Calculated results with some random noise added

approximate r2SCAN run on HfO2 in Pca21, Ar migration by the interstitial mechanism, polar orthorhombic, charge 0 finished: migration barrier along [1 0 0] = 1.33 eV
approximate HSE06 run on HfZrO4 in Pc, Al on Zr's site next to Ga on Hf's site, an ordered alloy (remark: some electrons of Al_Zr–Ga_Hf(-4) may be the host's own; the host may rearrange around Al_Zr–Ga_Hf(-4); some electrons of Ga_Hf(-3) may be the host's own; the host may rearrange around Ga_Hf(-3)) finished: binding energy Eb (positive = bound) for Al_Zr⁻ + Ga_Hf³⁻ → (Al_Zr–Ga_Hf)⁴⁻ = -0.58 eV